# Values estimated by a neural network for materials that may not exist

LaAl0.5Lu0.5O3/NaTaO3 on PbSnO3(001) by an ML model of a dielectric-dependent hybrid with spin–orbit coupling (remark: this method failed a lab check) => barrier height for holes going from LaAl0.5Lu0.5O3 to NaTaO3 0.10 eV
Rb2NaAmI6 (Pca21) by ML-r2SCAN+rVV10 => m_h* 4.2 mₑ
crystalline OsW on amorphous Al2O3 by ML-r2SCAN meta-GGA (remark: a learned potential made the glass; this method failed a lab check) => effective workfunction Φ_eff 4.67 eV
Mg8AgAl2 (Immm) by ML-r2SCAN meta-GGA => ω_p 5.42 eV
In0.0625Ga0.9375As0.1875P0.8125/In0.0625Ga0.9375P0.6875Sb0.3125 heterostructure, pseudomorphic on AlAs0.5P0.5(110) by ML-HSE06 with spin–orbit coupling (remark: this method failed a lab check) => barrier height for holes going from In0.0625Ga0.9375As0.1875P0.8125 to In0.0625Ga0.9375P0.6875Sb0.3125 -0.66 eV
Ga3AgP2Te2 (P-4m2) by ML-r2SCAN+rVV10 => estimated band gap 0.43 eV
Ir10AlZr2Mg16La2 (P63/mmc) by ML-r2SCAN meta-GGA => formation energy from the elements -0.51 eV/atom
Au2GaIn4Mg8 (P42/mnm) by ML-r2SCAN meta-GGA => estimated band gap 0.00 eV